At the ML-r2SCAN+rVV10 level, P-421c Pd4S(100) grown on R-3m BaGeF6(01-12) (remark: this method failed a lab check) shows a work of separation of 0.48 J/m².
According to ML-DFT-r2SCAN, Ir4Sn8Bi (space group I41/acd, tetragonal) has a bulk modulus of 116 GPa.
At the ML-r2SCAN+U level, ZnV2O4 (space group Imma) shows a shear modulus of 65 GPa.
At the ML-DFT-r2SCAN level, Rb2Li2Nb3IrO8 (space group P-4m2, tetragonal) shows a hole mass of 0.89 m_e.
According to ML-r2SCAN+rVV10, Rb4ICl3 (space group Cmmm, orthorhombic) has a hole mass of 3.3 m_e.
According to ML-r2SCAN+rVV10, Cs4B9Se9 (space group P-1) has an estimated band gap of 2.81 eV.
According to ML-DFT-r2SCAN, ZrW2AlC2 (space group P63/mmc, hexagonal) has a phonon-limited resistivity at 300 K of 45.3 μΩ cm.
According to ML-HSE06+SOC, the junction between In0.5Ga0.5As0.4375P0.5625 and MgSe grown on Ge(110) (remark: this method failed a lab check) has a hole barrier from the first layer into the second of 1.63 eV.
At the ML-r2SCAN+U level, Ca8PbCu7F32 (space group Cmmm, orthorhombic) (evaluated at temperature T = 300 K) shows an isotopically pure lattice thermal conductivity of 1.94 W/(m K).
According to ML-DFT-r2SCAN, ZrMo2 (space group Fd-3m, cubic) has a formation energy of -0.13 eV per atom.
At the ML-DFT-r2SCAN level, the La2Sb/AlGaN2(0001) interface shows an interface energy of 0.42 J/m².
According to ML-r2SCAN+rVV10, amorphous tantalum titanium lead oxide (Ta0.61Ti0.22Pb0.17O2.135) (remark: a learned potential made the glass) has a formation energy of -2.91 eV/atom.